formula & method & remark & elastic modulus (E) [GPa] \\
\hline
amorphous Ta54Si46 (at.%, ρ = 1.800 g/cm³) & ML-r2SCAN+rVV10 & a learned potential made the glass & 173 \\
amorphous Ge61Te30Co9 oxide & ML-r2SCAN+rVV10 & a learned potential made the glass & 51.0 \\
amorphous (SnO2)0.6(ZnO)0.31(GeO2)0.09 & ML-r2SCAN+rVV10 & a learned potential made the glass & 116 \\
amorphous Al38Nb30Hf23Ta9 oxide & ML-r2SCAN+rVV10 & a learned potential made the glass & 117 \\
amorphous In15Ga13Se72 (at.%) & ML-r2SCAN+rVV10 & a learned potential made the glass & 24.6 \\
amorphous (La2O3)0.312(Nb2O5)0.288(HfO2)0.4 & ML-r2SCAN+rVV10 & a learned potential made the glass & 90 \\
amorphous Fe38Si29B4P29 (at.%) & ML-r2SCAN meta-GGA & a learned potential made the glass; the modulus is about 15% above a fully relaxed glass's & 159 \\
amorphous (Al2O3)0.52(MgO)0.374(Lu2O3)0.106 & ML-r2SCAN+rVV10 & a learned potential made the glass & 135 \\